# Estimates from a network trained on simulations for real and hypothetical materials (not first-principles results)

At the ML-DFT-r2SCAN level, amorphous B₀.₅₆Al₀.₄₄O₁.₅ (remark: a learned potential made the glass) shows a zero-frequency dielectric constant of 5.46.
According to ML-DFT-r2SCAN, melt-quenched amorphous 42.9SiO<sub>2</sub>–34.4SnO<sub>2</sub>–12.9Ga<sub>2</sub>O<sub>3</sub>–9.8In<sub>2</sub>O<sub>3</sub> (mol%) (remark: a learned potential made the glass) has a zero-frequency dielectric constant of 9.7.
According to ML-DFT-r2SCAN, amorphous Cu66La28Hf6 oxide (remark: a learned potential made the glass) has a zero-frequency dielectric constant of 18.0.
According to ML-DFT-r2SCAN, amorphous La₀.₆₇Ti₀.₂₉Y₀.₀₄O₁.₆₄₅ (remark: a learned potential made the glass) has a zero-frequency dielectric constant of 24.3.
At the ML-DFT-r2SCAN level, amorphous Pb47Ti32W11Si10 oxide (remark: a learned potential made the glass) shows a zero-frequency dielectric constant of 20.9.
According to ML-DFT-r2SCAN, amorphous Si₀.₁₁Sb₀.₂Se₀.₆₉ (remark: a learned potential made the glass) has a zero-frequency dielectric constant of 14.5.
According to ML-DFT-r2SCAN, amorphous Si82Zr12B6 oxynitride with 37% N (remark: a learned potential made the glass) has a zero-frequency dielectric constant of 6.81.
According to ML-DFT-r2SCAN, amorphous Sc₀.₈₄H₀.₁₆ (mass density 1.868 g cm⁻³) (remark: a learned potential made the glass) has a zero-frequency dielectric constant of 14.3.
At the ML-DFT-r2SCAN level, amorphous Ba₀.₂₆S₀.₇₄ (remark: a learned potential made the glass) shows a zero-frequency dielectric constant of 12.2.
At the ML-DFT-r2SCAN level, amorphous Al₀.₄₆Nb₀.₂₆Hf₀.₁₇Ta₀.₁₁O₁.₉₅₅ (remark: a learned potential made the glass) shows a zero-frequency dielectric constant of 14.7.
At the ML-DFT-r2SCAN level, amorphous Y₀.₅₆Ti₀.₄₄O₁.₇₂ (remark: a learned potential made the glass) shows a zero-frequency dielectric constant of 22.3.
At the ML-DFT-r2SCAN level, amorphous SnBAlYOxNy (Sn:B:Al:Y = 38:22:20:20, O:N = 82:18) (remark: a learned potential made the glass) shows a zero-frequency dielectric constant of 14.7.
According to ML-DFT-r2SCAN, amorphous Al₀.₄₁Ge₀.₃Si₀.₂₉O₁.₇₉₅ (remark: a learned potential made the glass) has a zero-frequency dielectric constant of 6.19.
According to ML-DFT-r2SCAN, amorphous Si71Sc29 oxide (remark: a learned potential made the glass) has a zero-frequency dielectric constant of 6.55.
At the ML-DFT-r2SCAN level, amorphous Ti77Ni14In9 oxide (remark: a learned potential made the glass) shows a zero-frequency dielectric constant of 28.1.
According to ML-DFT-r2SCAN, amorphous Ag₀.₇₆Sn₀.₂₄ (remark: a learned potential made the glass) has a zero-frequency dielectric constant of 19.8.
According to ML-DFT-r2SCAN, amorphous AlSiOxNy (Al:Si = 56:44, O:N = 82:18) (remark: a learned potential made the glass) has a zero-frequency dielectric constant of 7.19.
At the ML-DFT-r2SCAN level, amorphous B₀.₆₉Hf₀.₂₈Na₀.₀₃O₁.₆₁ (remark: a learned potential made the glass) shows a zero-frequency dielectric constant of 7.32.
At the ML-DFT-r2SCAN level, amorphous Ta₀.₈₇Nb₀.₁₃O₂.₅ (remark: a learned potential made the glass) shows a zero-frequency dielectric constant of 20.1.
According to ML-DFT-r2SCAN, amorphous As13Sb10Sn5Se72 (remark: a learned potential made the glass) has a zero-frequency dielectric constant of 14.3.
At the ML-DFT-r2SCAN level, amorphous Ga₀.₀₅Ge₀.₁₃Te₀.₈₂ (remark: a learned potential made the glass) shows a zero-frequency dielectric constant of 30.0.
At the ML-DFT-r2SCAN level, amorphous SiAlPOxNy (Si:Al:P = 47:30:23, O:N = 52:48) (remark: a learned potential made the glass) shows a zero-frequency dielectric constant of 7.23.
At the ML-DFT-r2SCAN level, amorphous Se₀.₉₇O₀.₀₃ (mass density 2.329 g cm⁻³) (remark: a learned potential made the glass) shows a zero-frequency dielectric constant of 9.9.
According to ML-DFT-r2SCAN, amorphous As5Ga27Sn68 (remark: a learned potential made the glass) has a zero-frequency dielectric constant of 25.7.